ML-r²SCAN+rVV10 gives Ba2GaCsS5 in Pnma a widest phononic band gap of 98 cm⁻¹.
ML-r2SCAN gives NiRh3Sn4Y2 in P-4m2 an unscreened plasma energy of the conduction electrons of 4.1 eV.
ML-r²SCAN shifted to the HSE06 gap gives AlF6Rh in Fm-3m a lowest photon energy with direct absorption coefficient α_dir ≥ 10 μm⁻¹ of 5.5 eV.
ML-r2SCAN predicts that Pd3RuSc4 in P4/mmm has a smallest principal plasma frequency of 4.9 eV.